# Neural-network predictions for materials that may not exist

Calculations on Sc2Te3 (P-3m1) (carriers: both) with ML-HSE06 with spin-orbit coupling where it matters, averaged at 300 K, over all directions yield a mean hole mass in HSE06 of 0.33 mₑ.